# Learned estimates of DFT results for real and hypothetical materials (not first-principles results)

When the K0.5Na0.5TaO3/NaNbO3 heterojunction on SrTiO3(001) is calculated with an ML model of a dielectric-dependent hybrid with spin–orbit coupling (remark: this method failed a lab check), the ΔE_v (first layer relative to the second layer) is -0.08 eV.
When the Ba0.5Sr0.5Sn0.5Ge0.5O3/Ba0.5Sr0.5TiO3 heterojunction on CaHfO3(001) is calculated with an ML model of a dielectric-dependent hybrid with spin–orbit coupling (remark: this method failed a lab check), the ΔE_v (first layer relative to the second layer) is -0.57 eV.
We ran an ML model of a dielectric-dependent hybrid with spin–orbit coupling on the β-In0.25Ga1.75O3/β-Al0.25In0.25Ga1.5O3 heterojunction on β-Al0.75In0.5Ga0.75O3(001) (remark: this method failed a lab check) and found that its ΔE_v (first layer relative to the second layer) is -0.03 eV.
When the NaTaO3/K0.5Ag0.5TaO3 heterojunction on BaTi0.25Ge0.75O3(001) is calculated with an ML model of a dielectric-dependent hybrid with spin–orbit coupling (remark: this method failed a lab check), the ΔE_v (first layer relative to the second layer) is -0.37 eV.
We ran an ML model of a dielectric-dependent hybrid with spin–orbit coupling on β-Al0.5In0.5GaO3/β-AlIn0.5Ga0.5O3 on β-Al0.75Ga1.25O3(010) (remark: this method failed a lab check) and found that its ΔE_v (first layer relative to the second layer) is 0.26 eV.
We ran an ML model of a dielectric-dependent hybrid with spin–orbit coupling on the La0.5Bi0.5Al0.5Sc0.5O3/BiAl0.25Sc0.75O3 heterojunction on Ba0.5Pb0.5TiO3(001) (remark: this method failed a lab check) and found that its ΔE_v (first layer relative to the second layer) is -0.34 eV.
When PbHfO3/BiScO3 on SrTiO3(001) is calculated with an ML model of a dielectric-dependent hybrid with spin–orbit coupling (remark: this method failed a lab check), the ΔE_v (first layer relative to the second layer) is -0.01 eV.
We ran an ML model of a dielectric-dependent hybrid with spin–orbit coupling on the KTaO3/NaTa0.25Sb0.75O3 heterojunction on GdLuO3(001) (remark: this method failed a lab check) and found that its ΔE_v (first layer relative to the second layer) is 0.34 eV.
We ran an ML model of a dielectric-dependent hybrid with spin–orbit coupling on the LaAlO3/CaSn0.75Ge0.25O3 heterojunction on KTaO3(001) (remark: this method failed a lab check) and found that its ΔE_v (first layer relative to the second layer) is 0.66 eV.
When the PbTiO3/NaTa0.25Sb0.75O3 heterojunction on BiAl0.75Sc0.25O3(001) is calculated with an ML model of a dielectric-dependent hybrid with spin–orbit coupling (remark: this method failed a lab check), the ΔE_v (first layer relative to the second layer) is 2.14 eV.
When the La0.5Y0.5InO3/K0.5Ag0.5TaO3 heterojunction on Ba0.5Pb0.5ZrO3(001) is calculated with an ML model of a dielectric-dependent hybrid with spin–orbit coupling (remark: this method failed a lab check), the ΔE_v (first layer relative to the second layer) is -0.24 eV.
When the β-In0.5Ga1.5O3/β-Al0.25In0.25Ga1.5O3 heterojunction on β-Al0.25Ga1.75O3(001) is calculated with an ML model of a dielectric-dependent hybrid with spin–orbit coupling (remark: this method failed a lab check), the ΔE_v (first layer relative to the second layer) is 0.11 eV.
We ran an ML model of a dielectric-dependent hybrid with spin–orbit coupling on the PbSnO3/KNbO3 heterojunction on SrTiO3(001) (remark: this method failed a lab check) and found that its ΔE_v (first layer relative to the second layer) is 0.58 eV.
We ran an ML model of a dielectric-dependent hybrid with spin–orbit coupling on the β-Ga2O3/β-AlGaO3 heterojunction on β-Al1.25Ga0.75O3(010) (remark: this method failed a lab check) and found that its ΔE_v (first layer relative to the second layer) is 0.02 eV.
We ran an ML model of a dielectric-dependent hybrid with spin–orbit coupling on Ba0.5Ca0.5Hf0.25Sn0.75O3/Ca0.5Pb0.5TiO3 on BaSnO3(001) (remark: this method failed a lab check) and found that its ΔE_v (first layer relative to the second layer) is -1.64 eV.
When the β-Al0.75In0.5Ga0.75O3/β-Al1.5In0.5O3 heterojunction on β-AlGaO3(−201) is calculated with an ML model of a dielectric-dependent hybrid with spin–orbit coupling (remark: this method failed a lab check), the ΔE_v (first layer relative to the second layer) is 0.36 eV.
We ran an ML model of a dielectric-dependent hybrid with spin–orbit coupling on the NaSbO3/CaHfO3 heterojunction on BaTiO3(001) (remark: this method failed a lab check) and found that its ΔE_v (first layer relative to the second layer) is -0.28 eV.
We ran an ML model of a dielectric-dependent hybrid with spin–orbit coupling on La0.5Bi0.5Lu0.5Y0.5O3/BiIn0.5Y0.5O3 on SrZr0.5Ti0.5O3(001) (remark: this method failed a lab check) and found that its ΔE_v (first layer relative to the second layer) is -0.02 eV.
When the SrSn0.5Ti0.5O3/LaScO3 heterojunction on PrScO3(001) is calculated with an ML model of a dielectric-dependent hybrid with spin–orbit coupling (remark: this method failed a lab check), the ΔE_v (first layer relative to the second layer) is -0.23 eV.
We ran an ML model of a dielectric-dependent hybrid with spin–orbit coupling on the β-AlIn0.25Ga0.75O3/β-Al1.5In0.5O3 heterojunction on β-Ga2O3(010) (remark: this method failed a lab check) and found that its ΔE_v (first layer relative to the second layer) is 0.15 eV.
When the PbTiO3/NaNbO3 heterojunction on SrTiO3(001) is calculated with an ML model of a dielectric-dependent hybrid with spin–orbit coupling (remark: this method failed a lab check), the ΔE_v (first layer relative to the second layer) is 1.28 eV.
When the β-In0.5Ga1.5O3/β-Al0.25Ga1.75O3 heterojunction on β-Al0.25In0.25Ga1.5O3(−201) is calculated with an ML model of a dielectric-dependent hybrid with spin–orbit coupling (remark: this method failed a lab check), the ΔE_v (first layer relative to the second layer) is 0.24 eV.
When the Sr0.5Pb0.5ZrO3/BiGaO3 heterojunction on SrTiO3(001) is calculated with an ML model of a dielectric-dependent hybrid with spin–orbit coupling (remark: this method failed a lab check), the ΔE_v (first layer relative to the second layer) is 0.11 eV.
When the BiScO3/BiAl0.5Y0.5O3 heterojunction on YGa0.25Lu0.75O3(001) is calculated with an ML model of a dielectric-dependent hybrid with spin–orbit coupling (remark: this method failed a lab check), the ΔE_v (first layer relative to the second layer) is 0.23 eV.